Values estimated by a neural network for materials that may not exist (not first-principles results).

Zn2PdAu2 (space group C2/m, #12) was studied in ML-r²SCAN, where its predicted band gap equals 0.00 eV.